Rough figures, taken from calculations and perturbed at random

approximate HSE06 predicts that an extra Li atom between lattice sites paired with S occupying one O site at nearest-neighbour distance in m-HfO2 (remark: a level of S_O–Li_i may be missing) has a transition level above valence band (+3/+1) of 1.83 eV.
approximate HSE06 gives an extra, interstitial hydrogen atom in diamond a +1/0 level, VBM-referenced of 1.92 eV.
approximate HSE06 gives substitutional Li on the Ga sublattice paired with a F atom at an interstitial site in wurtzite GaN (remark: Li_Ga–F_i(+1) can rearrange into a lower defect; Li_Ga–F_i(0) can rearrange into a lower defect; Li_Ga–F_i can rearrange into a lower defect) a ε(+1/0) above the valence band maximum of 0.36 eV.